Output of a DFT surrogate for materials that may not exist

| Compound | Symmetry | Case | Method | Remark | Result |
|---|---|---|---|---|---|
| InAs/In₀.₈₁₂₅Al₀.₁₈₇₅As interface, (001) orientation, at the in-plane lattice constant of In₀.₁₂₅Ga₀.₈₇₅Sb | - | - | ML-HSE06+SOC | this method failed a lab check | valence band offset (InAs relative to In₀.₈₁₂₅Al₀.₁₈₇₅As) 0.02 eV |
| Cs10 Si4 Te3 | #4 | - | ML-r2SCAN+rVV10 | without LO-TO splitting | highest-frequency Γ mode without LO–TO splitting 411 1/cm |
| Pd5 Se8(100) | #216 | - | ML-r2SCAN | - | work function 5.31 eV |
| K5 O6 Re1 | #12 | - | ML-r2SCAN | without LO-TO splitting | highest-frequency Γ mode without LO–TO splitting 739 1/cm |
| InAs/In₀.₃₁₂₅Ga₀.₆₈₇₅Sb interface, (001) orientation, at the in-plane lattice constant of In₀.₂₅Al₀.₇₅Sb | - | - | ML-HSE06+SOC | this method failed a lab check | valence band offset (InAs relative to In₀.₃₁₂₅Ga₀.₆₈₇₅Sb) -0.45 eV |
| F8 Li1 Na1 Yb2 | #63 | - | ML-HSE06 | - | estimated band gap E_g 6.32 eV |
| Hf1 O2 Se2 Zr1(001) | #51 | - | ML-r2SCAN | - | valence band maximum below the vacuum level 6.43 eV |
| Al₀.₃₇₅Ga₀.₆₂₅As₀.₈₇₅P₀.₁₂₅/Si₀.₅Ge₀.₅ interface, (001) orientation, at the in-plane lattice constant of GaAs | - | - | ML-HSE06+SOC | this method failed a lab check | valence band offset (Al₀.₃₇₅Ga₀.₆₂₅As₀.₈₇₅P₀.₁₂₅ relative to Si₀.₅Ge₀.₅) -0.46 eV |
| CaSnO₃/Sr₀.₅Pb₀.₅HfO₃ interface, (001) orientation, at the in-plane lattice constant of SrZr₀.₇₅Sn₀.₂₅O₃ | - | - | an ML model of a dielectric-dependent hybrid+SOC | this method failed a lab check | valence band offset (CaSnO₃ relative to Sr₀.₅Pb₀.₅HfO₃) -1.44 eV |
| tetragonal CuAlS₂(110)/monoclinic ScAl₃N₄(010) [wurtzite (11-20)] heterointerface | - | - | ML-r2SCAN+rVV10 with HSE06 band edges | - | valence band offset (CuAlS₂ relative to ScAl₃N₄) 1.18 eV |
| Cl12 H12 N3 Rb1 Sn4 | #143 | - | ML-r2SCAN+rVV10 | - | G 5.5 GPa |
| Ba3 S4 Sn1 | #160 | S_Sn center | ML-HSE06 | further charges may be stable | (0/-) defect level above the top of the valence band 0.89 eV |
| Li1 O6 Ru1 U1 | #163 | Alᵢ center | an ML model of the study of a defect (r2SCAN, against HSE06's band edges) | further charges may be stable | defect formation energy (DFE) with E_F at the center of the band gap, under defect-favoring growth conditions 0.58 eV |
| Ge₃N₄ (trigermanium tetranitride) | #227 | Sb_Ge center | ML-r2SCAN with HSE06 band edges | further charges may be stable | (+/0) defect level above the top of the valence band 3.41 eV |
| Al1 Cl9 Ge7 I8 | #2 | - | ML-r2SCAN+rVV10 | - | ΔH_f -0.74 eV/atom |
| MoSeS (molybdenum sulfoselenide) | #187 | V_Se× center, Se-rich | ML-r2SCAN+rVV10 | - | energy of formation 2.60 eV |
| Mg3 N4 W1 | #31 | Li_Mg center, in the growth that favours it most | ML-r2SCAN with HSE06 band edges | further charges may be stable | formation energy with the Fermi level at midgap 0.93 eV |
| α2-Ti₃Al(101̄0)/cubic RbF(100) junction | - | - | ML-r2SCAN+rVV10 | this method failed a lab check | work of separation (WoS) 0.84 J m-2 |
| amorphous MgO-TiO₂-SiO₂ (36 mol% TiO₂ and 26 mol% SiO₂, balance MgO) | - | - | ML-r2SCAN+rVV10 | a learned potential made the glass | modulus of elasticity in tension 106 GPa |
| Y6Sc2Zn | P42/mnm | - | ML-r2SCAN | - | plasma energy 1.57 eV |
| SrIrTeO6 | P-31c | - | ML-HSE06 with spin-orbit coupling where it matters, over all directions | - | average electron effective mass 8.8 m_0 |
| bilayer V2CS2 | - | - | ML-r2SCAN+rVV10 | this method failed a lab check | reversible work of separation per unit interface area 0.401 J m-2 |
| cubic LaAlO₃(110)/cubic BaSe(100) junction | - | - | ML-r2SCAN+rVV10 | this method failed a lab check | work of separation (WoS) 0.61 J m-2 |
| Ba1 C1 Fe1 | #129 | - | ML-r2SCAN | - | resistivity ρ at 300 K 42.1 μΩ cm |